Neural-network predictions for materials that may not exist:

[ML-r2SCAN+rVV10] MgScInSi9S25 in P1: predicted E_gap = 1.96 eV
[ML-r2SCAN meta-GGA] monoclinic BiTlKF6 in #7: formation energy per atom = -2.50 eV/atom